Machine-learning estimates, not calculations

We ran surrogate r²SCAN+rVV10 on the Ta(110)/RuO2(100) interface and found that its work of separation is 5.36 J/m².
We ran surrogate r²SCAN+rVV10 on the Co2MnSn(111)/tetragonal ZrO2(101) interface (remark: this method failed a lab check: work of separation) and found that its work of separation is 1.91 J/m².
We ran surrogate r²SCAN+rVV10 on the KAs(001)/AlSb(110) interface and found that its work of separation is 0.44 J/m².
We ran surrogate r²SCAN+rVV10 on the ZnPtF6(01-12)/RbDyS2(10-14) interface and found that its work of separation is 0.67 J/m².
When the SrCl2(110)/ScAlN2(110) [wurtzite (10-10)] interface is calculated with surrogate r²SCAN+rVV10, the work of separation is 1.48 J/m².
When the NbB(010)/CaZn2As2(10-11) interface is calculated with surrogate r²SCAN+rVV10 (remark: this method failed a lab check: work of separation), the work of separation is 2.07 J/m².
We ran surrogate r²SCAN+rVV10 on the Cu(110)/TbAsO4(100) interface (remark: this method failed a lab check: work of separation) and found that its work of separation is 0.97 J/m².
When P63/mmc La(0001) on P-3m1 La2O2S(01-11) is calculated with surrogate r²SCAN+rVV10 (remark: this method failed a lab check: work of separation), the work of separation is 1.14 J/m².